A fitted model's guesses for real and hypothetical materials (not first-principles results):

Calculations on BiCuS<sub>2</sub> in Pnma, no. 62 (calculated at 300 K) with ML-r2SCAN+rVV10 yield a volumetric specific heat at constant volume of 1.79 MJ/(m³ K).